Machine-learning estimates, not calculations

At the ML-r²SCAN+rVV10 level, I4/mcm Ta2Ni(211) on Fm-3m InTe(110) shows an ideal work of separation (W_sep) of 2.31 J/m^2. At the ML-r²SCAN+rVV10 level, the polar orthorhombic hafnia-type ZrO2(100)–Na(110) interface (remark: this method failed a lab check: a work of adhesion's change between two substrates) shows a separation work of 0.92 J/m^2. According to ML-r²SCAN+rVV10, P-3m1 Zr5Te6(10-11) on P4/mmm CoPt(001) has an ideal work of separation (W_sep) of 2.33 J/m^2. At the ML-r²SCAN+rVV10 level, the tetragonal WB(001)/orthorhombic W2C(111) interface shows an ideal work of separation (W_sep) of 4.27 J/m^2. According to ML-r²SCAN+rVV10, the orthorhombic MgTe2O5(001)/orthorhombic Gd3GaO6(110) interface has an ideal work of separation (W_sep) of 0.89 J/m^2. At the ML-r²SCAN+rVV10 level, Cmcm ScGe(001) on R-3m GeSb2Te4(0001) (remark: this method failed a lab check: work of separation) shows an ideal work of separation (W_sep) of 0.8 J/m^2. According to ML-r²SCAN+rVV10, the tetragonal PrSF(001)/cubic TiNiSn(100) interface has an ideal work of separation (W_sep) of 1.88 J/m^2. At the ML-r²SCAN+rVV10 level, the β-Mo2N(001)/cubic InP(110) interface (remark: this method failed a lab check: work of separation) shows an ideal work of separation (W_sep) of 2.09 J/m^2. According to ML-r²SCAN+rVV10, the orthorhombic SrHfO3(010)/cubic IrP3(100) interface has an ideal work of separation (W_sep) of 1.32 J/m^2. According to ML-r²SCAN+rVV10, the cubic NaF(100)/rhombohedral BaGeF6(10-10) interface has an ideal work of separation (W_sep) of 0.31 J/m^2. According to ML-r²SCAN+rVV10, I4/mmm In(101) on P-4m2 InGaAs2(112) [zincblende (110)] (remark: this method failed a lab check: work of separation) has an ideal work of separation (W_sep) of 0.76 J/m^2. According to ML-r²SCAN+rVV10, the cubic FeCo(110)/B2 ErMg(110) interface has an ideal work of separation (W_sep) of 3.3 J/m^2.